These calculated values have been blurred a little, so none is exact

Task: estimate the approximate HSE06 result for carbon replacing a phosphorus atom beside carbon at a phosphorus site in zinc-blende InP in F-43m (remark: at or just beyond a band edge in HSE06).
Answer: transition level for +4/+2 relative to the VBM -0.39 eV

Q: What does approximate r2SCAN give for the Si interstitial, q = +4 in La2O3 in P-3m1 (hexagonal) (remark: The lowest form's or the saddle's largest moves, in the smaller cell and then in HSE06, add up to over 0.8 Å, so HSE06's value is less sure)?
A: The migration energy (within the (0 0 1) plane) is 2.37 eV.